These calculated values have been blurred a little, so none is exact

approximate HSE gives a Nb-for-W substitution paired with a N-for-S substitution in 2H-tungsten disulfide [P63/mmc, hexagonal] a binding energy E_b (neutral defects, > 0 is attractive) of -0.19 eV. approximate HSE gives an interstitial H atom paired with a Nb-for-Zr substitution in monoclinic zirconia a binding energy E_b (Nb_{Zr}^{0} + H_{i}^{-} → (Nb_{Zr}–H_{i})^{-}, > 0 is attractive) of 0.12 eV. approximate HSE gives Be on Si's site next to Ti on Si's site in 4H-SiC [P63mc] a binding energy E_b (Be_{Si}^{0} + Ti_{Si}^{0} → (Be_{Si}–Ti_{Si})^{0}, > 0 is attractive) of 0.2 eV. approximate HSE gives Si on Ga's site next to Zn on Ga's site in zinc-blende GaAs [F-43m] a binding energy E_b (Fermi level at the conduction band minimum, > 0 is attractive) of 0.05 eV. approximate HSE gives N on O's site next to Si on Ge's site in α-quartz GeO2 [P3121] a binding energy E_b (N_{O}^{-} + Si_{Ge}^{0} → (N_{O}–Si_{Ge})^{-}, > 0 is attractive) of -0.62 eV. approximate HSE predicts that a P-for-Si substitution paired with a N-for-O substitution in zircon-type hafnium silicate (remark: N_O–P_Si(-4) has rearranged away from the named sites; some electrons of N_O–P_Si(-4) may be the host's own; some electrons of P_Si(-5) may be the host's own; P_Si(-5) may not be converged) has a binding energy E_b (Fermi level at the conduction band minimum, > 0 is attractive) of -1.99 eV. approximate HSE gives a vacancy of Ca next to a vacancy of Ca in CaF2 [Fm-3m] (remark: the host may rearrange around v_Ca–v_Ca(0); the host may rearrange around v_Ca(+1); a lower state of v_Ca(+1) may be missing) a binding energy E_b (Fermi level at the host's own trapped hole's level, > 0 is attractive) of 0.11 eV. approximate HSE gives a Si-for-Hf substitution paired with a Si-for-Hf substitution in baddeleyite-type hafnium oxide a binding energy E_b (Si_{Hf}^{-} + Si_{Hf}^{-} → (Si_{Hf}–Si_{Hf})^{2-}, > 0 is attractive) of 0.41 eV. approximate HSE gives Mg on Zn's site next to interstitial Li in wurtzite ZnO [P63mc] a binding energy E_b (Mg_{Zn}^{0} + Li_{i}^{+} → (Mg_{Zn}–Li_{i})^{+}, > 0 is attractive) of -0.27 eV. approximate HSE predicts that a Sc-for-Hf substitution paired with a La-for-Hf substitution in HZO (HfZrO4) [Pc, monoclinic] (chemically ordered alloy) (remark: the host may rearrange around La_Hf–Sc_Hf(+1); the host may rearrange around La_Hf(+1)) has a binding energy E_b (La_{Hf}^{+} + Sc_{Hf}^{0} → (La_{Hf}–Sc_{Hf})^{+}, > 0 is attractive) of 0.71 eV. approximate HSE predicts that a single vacancy paired with O on a lattice site in diamond (carbon) has a binding energy E_b (Fermi level in the middle of the gap, > 0 is attractive) of 4.92 eV. approximate HSE predicts that B on Ga's site next to interstitial H in wurtzite GaN [P63mc] has a binding energy E_b (Fermi level at the valence band maximum, > 0 is attractive) of 0.99 eV. approximate HSE predicts that Al on Si's site next to O on N's site in Si2N2O [Cmc21] has a binding energy E_b (Al_{Si}^{-} + O_{N}^{+} → (Al_{Si}–O_{N})^{0}, > 0 is attractive) of 1.3 eV. approximate HSE gives S on O's site next to a vacancy of Si in alpha-quartz SiO2 [P3221] a binding energy E_b (Fermi level in the middle of the gap, > 0 is attractive) of 6.85 eV. approximate HSE gives B on Al's site next to B on Al's site in wurtzite AlN [P63mc] a binding energy E_b (neutral defects, > 0 is attractive) of -0.33 eV. approximate HSE predicts that Cl on Se's site next to interstitial H in zinc-blende ZnSe [F-43m] has a binding energy E_b (Cl_{Se}^{+} + H_{i}^{-} → (Cl_{Se}–H_{i})^{0}, > 0 is attractive) of 1.26 eV. approximate HSE gives a vacancy on the O sublattice paired with a Hf-for-Al substitution in rhombohedral lanthanum aluminate [R-3c, rhombohedral] a binding energy E_b (Hf_{Al}^{+} + V_{O}^{0} + e⁻ → (Hf_{Al}–V_{O})^{0}, > 0 is attractive) of 0.03 eV. approximate HSE predicts that C on O's site next to Ga on In's site in bixbyite In2O3 [Ia-3] (remark: C_O–Ga_In(+6) may not be converged; C_O(+6) may not be converged) has a binding energy E_b (Fermi level at the host's own trapped hole's level, > 0 is attractive) of 1.64 eV. approximate HSE gives interstitial H next to interstitial H in 2H-MoS2 [P63/mmc] a binding energy E_b (Fermi level at the conduction band minimum, > 0 is attractive) of 1.66 eV. approximate HSE gives an interstitial F atom paired with Bi on a lattice site in silicon (Si) a binding energy E_b (Fermi level at the conduction band minimum, > 0 is attractive) of 0.88 eV. approximate HSE gives a N-for-O substitution paired with a F-for-O substitution in zirconium silicate (ZrSiO4) [I41/amd, tetragonal] (remark: the host may rearrange around F_O–N_O(-2); the host may rearrange around F_O(-1)) a binding energy E_b (Fermi level at the host's own trapped electron's level, > 0 is attractive) of -0.37 eV. approximate HSE predicts that a vacancy on the N sublattice paired with a Mg-for-B substitution in c-boron nitride (remark: v_N can rearrange into a lower defect) has a binding energy E_b (neutral defects, > 0 is attractive) of 6.63 eV. approximate HSE predicts that a vacancy on the In sublattice paired with an Al-for-Ga substitution in IGZO (InGaZnO4) [P2/m, monoclinic] (chemically ordered alloy) (remark: Al_Ga–v_In(-2) can rearrange into a lower defect; Al_Ga–v_In can rearrange into a lower defect) has a binding energy E_b (Al_{Ga}^{0} + V_{In}^{2-} → (Al_{Ga}–V_{In})^{2-}, > 0 is attractive) of -0.25 eV. approximate HSE predicts that As on B's site next to As on B's site in cubic BAs [F-43m] has a binding energy E_b (Fermi level at the conduction band minimum, > 0 is attractive) of 0.68 eV. approximate HSE predicts that a Mg-for-Ga substitution paired with an Al-for-Ga substitution in β-gallium oxide has a binding energy E_b (Al_{Ga}^{0} + Mg_{Ga}^{+} → (Al_{Ga}–Mg_{Ga})^{+}, > 0 is attractive) of 0.15 eV. approximate HSE gives a vacancy on the Al sublattice paired with a F-for-O substitution in corundum (alumina) (remark: v_Al can rearrange into a lower defect) a binding energy E_b (Fermi level in the middle of the gap, > 0 is attractive) of 1.27 eV. approximate HSE gives an interstitial H atom paired with a vacancy on the As sublattice in aluminum arsenide (AlAs) a binding energy E_b (Fermi level at the conduction band minimum, > 0 is attractive) of 0.68 eV. approximate HSE gives Mg on Ti's site next to a vacancy of O in tetragonal SrTiO3 [I4/mcm] (remark: sensitive to the host's soft mode; the perfect host can distort, which the reference lacks; the host may rearrange around Mg_Ti–v_O(+2); the host may rearrange around Mg_Ti(0)) a binding energy E_b (Mg_{Ti}^{0} + V_{O}^{2+} → (Mg_{Ti}–V_{O})^{2+}, > 0 is attractive) of -0.03 eV. approximate HSE gives a C-for-Si substitution paired with a C-for-Si substitution in beta-silicon nitride a binding energy E_b (C_{Si}^{0} + C_{Si}^{+} → (C_{Si}–C_{Si})^{+}, > 0 is attractive) of 1.13 eV. approximate HSE predicts that Si on In's site next to Si on In's site in zinc-blende InP [F-43m] has a binding energy E_b (Si_{In}^{+} + Si_{In}^{+} → (Si_{In}–Si_{In})^{2+}, > 0 is attractive) of -0.61 eV.